Approximate values from a learned model for materials that may not exist (not simulated directly):

Calculations on CuHg2Ba2 (space group Ibam, No. 72) with ML-r2SCAN yield a predicted band gap of 0.00 eV.